Machine-learning estimates for known or invented materials.

Task: estimate the ML-hybrid DFT (HSE06) result for a substitutional germanium impurity at the phosphorus site (Ge_P) in monoclinic CaP3 [C2/m] (remark: further charges may be stable).
Answer: (0/−) level relative to the valence band maximum 0.00 eV

Task: estimate the ML-r2SCAN+rVV10 result for hexagonal ordered Na0.5Li0.5GeN [P63/mmc].
Answer: estimated band gap E_g 1.84 eV

Q: What does ML-r2SCAN+U give for rhombohedral HoZnO3 [R32]?
A: The electron effective mass m* is 2.31 m_e.

Task: estimate the ML-DFT (r2SCAN) result for hexagonal Ti2PtNiGa2 [P-6m2].
Answer: estimated band gap E_g 0.00 eV

Task: estimate the ML model of the study of adsorption in HSE06+D4 (starting from r2SCAN's structures) result for a (111) slab of C15b CaMgNi4.
Answer: H adsorption energy (HSE06+D4) -1.05 eV

Task: estimate the ML-r2SCAN+rVV10 result for tetragonal ordered Ba0.5Sr0.5CaSi [P4mm].
Answer: formation energy from the elements -0.51 eV atom⁻¹

Task: estimate the ML-DFT (r2SCAN) result for a (310) slab of monoclinic Au8RhPd2 [C2/m].
Answer: workfunction 5.22 eV

Task: estimate the ML-DFT (r2SCAN) result for GaN(0001) covered by WNi4.
Answer: areal energy density of the interface 2.14 J/m2

Task: estimate the ML-HSE06 + spin-orbit coupling result for GaSb0.25As0.75/In0.9375Ga0.0625N0.8125P0.1875, (001) orientation, at the in-plane lattice constant of GaAs (remark: this method failed a lab check).
Answer: conduction band offset E_c(In0.9375Ga0.0625N0.8125P0.1875) − E_c(GaAs0.75Sb0.25) -0.75 eV

Task: estimate the ML-r2SCAN with HSE06 band edges result for ZnO(0001) covered by Ta5As4 (remark: this method failed a lab check).
Answer: n-type Schottky barrier height -0.62 eV

Q: What does ML-DFT (r2SCAN) give for monoclinic Li5GeN3Cl2 [Pc]?
A: The valence-band hole effective mass is 3.5 m_e.

Task: estimate the ML-DFT (r2SCAN) result for a dilute Ag solute in Rh [Fm-3m].
Answer: heat of solution with respect to the pure elemental solute 1.13 eV